Properties predicted by machine learning for real and hypothetical materials (not first-principles results).

| Crystal | Space group | Case | Method | Remark | Result |
|---|---|---|---|---|---|
| interface between In and SiGe(110) | - | - | ML-r2SCAN with HSE06 band edges | this method failed a lab check | electron injection barrier 0.9 eV |
| Ca6Mg4Zn49In6Pt6 | Pm | - | ML-r2SCAN meta-GGA | - | K_0 81 GPa |
| VNi3 on InAs(110) | - | - | ML-r2SCAN meta-GGA | - | areal energy density of the interface 1.0 J m-2 |
| Ga4SeS2 | No. 4 | - | ML-r2SCAN+D4 | - | modulus of rigidity (G) 22 GPa |
| U2Ge3Cl | R-3 | - | ML-r2SCAN+rVV10 | - | K_0 70 GPa |
| Ta2Se–monolayer GeS interface | - | - | ML-r2SCAN+rVV10 with HSE06 band edges | this method failed a lab check | electron injection barrier 0.8 eV |
| Mo3Ge(100) on top of Pb(100) | - | - | ML-r2SCAN+rVV10 | this method failed a lab check | interfacial work of separation 2.3 J m-2 |
| TiTe | Cmcm | - | ML-r2SCAN+D4 | - | predicted VBM–CBM gap 0.0 eV |
| Fm-3m GeTe(100) on R-3m SrNiF6(11-20) | - | - | ML-r2SCAN+rVV10 | this method failed a lab check | interfacial work of separation 1.2 J m-2 |
| Y2AuSi3 | No. 69 | neutral missing Y atom, Y-rich | ML-r2SCAN meta-GGA | - | ΔE_f 3.8 eV |
| ZrO2 covered by largely disordered PbTi, with 4.5 O/nm² at the interface | - | - | ML-r2SCAN meta-GGA | a learned potential made the glass | unrelaxed W_ad 3.4 J m-2 |
| GeSe(001) on top of ZnSe(100), coincidence cell 2 | - | - | ML-r2SCAN+rVV10 | this method failed a lab check | interfacial work of separation 0.4 J m-2 |
| NbGa3(112) on top of In4Sn3O12(001), coincidence cell 2 | - | - | ML-r2SCAN+rVV10 | this method failed a lab check | interfacial work of separation 1.9 J m-2 |
| ordered Sr0.5Ca1.5Si | No. 11 | - | ML-r2SCAN meta-GGA | - | average linear thermal expansivity at T = 300 K 14 10⁻⁶/K |
| In0.0625Al0.625Ga0.3125N/InxAl1−xN (x = 0.375), coherently strained to (0001)-oriented AlN | - | - | ML-HSE06 with spin–orbit coupling | this method failed a lab check | conduction band step from In0.0625Al0.625Ga0.3125N to In0.375Al0.625N -1.0 eV |
| Y3Al12IrPd3 | No. 162 | - | ML-r2SCAN meta-GGA | without LO-TO splitting | top zone-centre optical mode 380 cm-1 |
| Sr2Pt4As3 | No. 119 | (112) slab | ML-r2SCAN meta-GGA | - | γ_surf 0.7 J m-2 |
| SZr4P2 | No. 136 | - | ML-r2SCAN, quasi-harmonic to first order | - | α_V/3 at 300 K (r2SCAN) 8 10⁻⁶/K |
| MgAuSb | No. 216 | (110) slab | ML-r2SCAN meta-GGA | - | work function Φ 4.2 eV |
| GaAs1−xPx (x = 0.6875)/In0.375Ga0.625As0.9375Sb0.0625, coherently strained to (110)-oriented GaAs | - | - | ML-HSE06 with spin–orbit coupling | this method failed a lab check | conduction band step from GaAs0.3125P0.6875 to In0.375Ga0.625As0.9375Sb0.0625 -0.5 eV |
| GaAs | No. 216 | substitutional O impurity at the As site | ML-DD-RSH-CAM | further charges may be stable | E(0/+) - E_VBM 0.8 eV |
| Ca2AlSn | No. 11 | (001) slab | ML-r2SCAN meta-GGA | - | work function Φ 2.4 eV |
| bilayer PtBr2 | - | - | ML-r2SCAN+rVV10 | this method failed a lab check | work of adhesion 0.27 J m-2 |
| a-Te43Ge35Sb22 | - | - | ML-r2SCAN+rVV10 | a learned potential made the glass | E_form 0.1 eV atom⁻¹ |